{"formula": "(103) PdNi2 surface", "sg": "I4/mmm", "xc": "ML-RPBE", "adsorption energy of OH by RPBE [eV]": 0.02}
{"formula": "(30-1) La4TeS5 surface", "sg": "P2_1/m", "xc": "ML-RPBE", "adsorption energy of H by RPBE [eV]": 0.27}
{"formula": "uranium trisilicide (USi3)", "sg": "Pm-3m", "case": "(221) face", "xc": "ML-r²SCAN", "adsorption energy of S by r2SCAN [eV]": -1.95}
{"formula": "WZn3", "sg": "Pm-3m", "case": "(111) surface", "xc": "ML-r²SCAN", "adsorption energy of S by r2SCAN [eV]": -2.50}
{"formula": "Pd5Au7", "sg": "C2/m", "case": "(001) surface", "xc": "ML-RPBE", "adsorption energy of S by RPBE [eV]": -0.70}
{"formula": "(331) RuMoSb surface", "sg": "F-43m", "xc": "an ML model of the study of adsorption in HSE06 (starting from r²SCAN+rVV10's structures)", "adsorption energy of H by HSE06 [eV]": -0.72}
{"formula": "Fe2Co3Ga", "sg": "P-3m1", "case": "(10-12) surface", "xc": "an ML model of the study of adsorption in HSE06 (starting from r²SCAN's structures)", "adsorption energy of CO by HSE06 [eV]": -1.81}
{"formula": "(101) Ga3IrRu2 surface", "sg": "P4/mmm", "xc": "an ML model of the study of adsorption in HSE06 (starting from r²SCAN+rVV10's structures)", "adsorption energy of CO by HSE06 [eV]": -2.38}
{"formula": "Ca3Ag4Si3", "sg": "C2/m", "case": "(100) surface", "xc": "ML-RPBE", "adsorption energy of C by RPBE [eV]": 2.94}
{"formula": "(0001) Th3Zr2C4 surface", "sg": "P6_3/mmc", "xc": "ML-r²SCAN", "adsorption energy of Cl by r2SCAN [eV]": -3.21}
{"formula": "(001) Sc2GeAs3 surface", "sg": "P-4m2", "xc": "an ML model of the study of adsorption in HSE06 (starting from r²SCAN's structures)", "adsorption energy of N by HSE06 [eV]": 0.46}
{"formula": "(130) Al2Sr3As4 surface", "sg": "Pnnm", "xc": "ML-RPBE", "adsorption energy of N by RPBE [eV]": 0.77}
{"formula": "Hf4YC2", "sg": "Cmcm", "case": "(130) surface", "xc": "an ML model of the study of adsorption in HSE06 (starting from r²SCAN+rVV10's structures)", "adsorption energy of S by HSE06 [eV]": -3.88}
{"formula": "(111) Ni4NaO6 surface", "sg": "Cmcm", "xc": "ML-r²SCAN", "adsorption energy of S by r2SCAN [eV]": -0.40}
{"formula": "(001) AuRh surface", "sg": "P4/mmm", "xc": "an ML model of the study of adsorption in HSE06 (starting from r²SCAN's structures)", "adsorption energy of F by HSE06 [eV]": 0.87}
{"formula": "CaFe2Si2", "sg": "I4/mmm", "case": "(112) surface", "xc": "ML-RPBE", "adsorption energy of H by RPBE [eV]": -0.54}